Crystal  Symmetry  Functional  Volume dependence of the magnetic moment, ∂ln m/∂ln V
Mn$_3$WO$_6$  #148  ML-r2SCAN+U  0.10
ScAg$_3$Fe$_4$  #47  ML-r2SCAN meta-GGA  0.49
MoMn$_2$GaC  #123  ML-r2SCAN meta-GGA  1.13
TaMg2Ru4  Immm  ML-r2SCAN meta-GGA  4.85
NiTaO3F  P-1  ML-r2SCAN+U  0.02
Pt2Ni12P7  P-6  ML-r2SCAN meta-GGA  4.18
SCr$_3$(PO$_4$)$_4$  #6  ML-r2SCAN+U  0.12
TiCoPtCu  #47  ML-r2SCAN meta-GGA  5.73
Ba2La2CoW2O12  R-3m  ML-r2SCAN+U  0.01
NiPd$_4$  #166  ML-r2SCAN meta-GGA  0.38
MnGe$_8$  #139  ML-r2SCAN meta-GGA  0.94
Mg2InCr3S8  R-3m  ML-r2SCAN meta-GGA  0.36
Ba2GdTaO6  I4/mmm  ML-r2SCAN+U  0.04
Mn$_3$Zn$_7$W$_2$O$_{16}$  #15  ML-r2SCAN+U  0.09
V$_4$NiPt$_5$  #123  ML-r2SCAN meta-GGA  5.88
Sc$_2$Co$_5$GaB$_2$  #127  ML-r2SCAN meta-GGA  5.35
CsCoZn$_3$  #221  ML-r2SCAN meta-GGA  1.46
HfTiRuAl  #99  ML-r2SCAN meta-GGA  3.33
Ru$_2$CrIr$_5$B$_2$  #127  ML-r2SCAN meta-GGA  2.17
PbMo$_2$F$_{12}$  #2  ML-r2SCAN+U+rVV10  -0.02
Ru$_2$MnPd$_3$  #194  ML-r2SCAN meta-GGA  0.72
La$_4$YCr$_3$S$_8$  #166  ML-r2SCAN meta-GGA  0.43
Li$_3$Ti$_3$V$_2$F$_{20}$  #14  ML-r2SCAN+U  -0.01
Ba$_3$CrTi$_2$O$_9$  #12  ML-r2SCAN+U  0.72
Mn$_4$Bi$_7$PPb$_4$S$_{24}$  #5  ML-r2SCAN meta-GGA  0.18
BiCoRhO$_6$  #149  ML-r2SCAN+U  1.39
Ga$_2$TiV$_{12}$S$_{24}$  #44  ML-r2SCAN meta-GGA  0.58
BaRu4P12  Im-3  ML-r2SCAN meta-GGA  2.91
Sr$_2$FeCuSbO$_7$  #55  ML-r2SCAN+U  0.09
Ca2Sc9Co3AuF  Cmcm  ML-r2SCAN meta-GGA  3.30
NiSiS3  R-3  ML-r2SCAN+rVV10  0.07